Estimated by a model fitted to DFT

{"compound": "monoclinic Ga₂O₃", "system": "Niᵢ–N_O complex", "method": "estimated HSE06", "remark": "shallow levels aren't counted", "double donor level (+2/+1) below E_c [eV]": 2.82}
{"compound": "α-Al2O3", "space_group": "R-3c", "system": "interstitial Cl next to interstitial Cu", "method": "ML-predicted HSE06", "remark": "shallow levels aren't counted", "transition level (0/-2) below E_c [eV]": 0.64}
{"compound": "ordered Hf₀.₅Zr₀.₅O₂", "space_group": "Pc", "system": "O_Zr–As_Zr complex, ordered alloy structure", "method": "estimated HSE06", "remark": "shallow levels aren't counted", "double donor level (+2/+1) below E_c [eV]": 4.23}
{"compound": "baddeleyite-type HfO₂", "system": "W_Hf–Li_Hf complex", "method": "ML-HSE06", "remark": "shallow levels aren't counted", "double donor level (+2/+1) below E_c [eV]": 4.99}
{"compound": "4H-SiC", "space_group": "P63mc", "system": "B on C's site next to Mg on Si's site", "method": "ML-estimated HSE06", "remark": "shallow levels aren't counted", "double donor level (+2/+1) below E_c [eV]": 3.03}
{"compound": "wurtzite GaN", "system": "Hᵢ–Feᵢ complex", "method": "ML-HSE06", "remark": "shallow levels aren't counted", "donor ionization energy (+1/0) [eV]": 0.84}